| Compound | Space group | Case | Method | Remark | Result |
|---|---|---|---|---|---|
| Co₆Zn₅Ga | I-4m2 | - | ML-DFT-r2SCAN | - | plasma energy ħω_p 4.79 eV |
| ZrTaSn(101) | I4/mmm | - | ML-DFT-PBEsol | - | work function Φ 3.99 eV |
| Zn8Al15CrO32 | R-3m | Al vacancy | ML-r²SCAN with HSE06 band edges | further charges may be stable | acceptor ionization energy (0/-) 1.38 eV |
| CaLaAgBiO₆ | Pc | - | ML-DFT-HSE06 | - | predicted energy gap 1.54 eV |
| GaTe | Cmc2₁ | - | ML-r²SCAN and r²SCAN+rVV10 | - | static εr 10.5 |
| Y₃TeSe₃ | P2₁ | - | ML-DFT-r2SCAN | - | room-temperature resistivity 61 μΩ·cm |
| Cs6MgNi2Hg3I6Br12 | P-1 | - | ML-r²SCAN+rVV10 | - | K0 15.8 GPa |
| CdN₂ | Pna2₁ | - | ML-r²SCAN+rVV10 | - | predicted energy gap 2.03 eV |
| monolayer SnSe on Ni(100) | - | - | ML-r²SCAN+rVV10 | - | work per unit area to rigidly separate the interface 2.90 J/m^2 |
| Cu₄ZnO₃ | P2₁/c | - | ML-DFT-HSE06 | - | predicted energy gap 1.67 eV |
| ZrO₂/largely disordered Cd interface, with 2 O/nm² at the interface | - | - | ML-DFT-r2SCAN | a learned potential made the glass | unrelaxed Wad 2.21 J/m^2 |
| C₁₈H₁₂CuIN₆S₂ | P-1 | - | ML-r²SCAN+rVV10 | - | shear modulus 5.6 GPa |
| InAs0.75P0.25/In0.375Al0.5Ga0.125As on InP(001) | - | - | ML-HSE06+SOC | this method failed a lab check | valence-band edge of InAs₀.₇₅P₀.₂₅ above that of In₀.₃₇₅Al₀.₅Ga₀.₁₂₅As 0.24 eV |
| (ZnO)₀.₉₂₃(Bi₂O₃)₀.₀₂₆(TiO₂)₀.₀₅₁ glass | - | - | ML-r²SCAN with HSE06's shift | a learned potential made the glass; this method failed a lab check | predicted Tauc gap 2.44 eV |
| CrB₄(100)/ScAlCO(10-11) | - | - | ML-r²SCAN+rVV10 with HSE06 band edges | this method failed a lab check | Schottky barrier height for electrons 0.58 eV |
| Na2MgAl6As4S5 | Cc | at 300 K | ML-DFT-r2SCAN | - | isotopically pure κph 4.0 W/mK |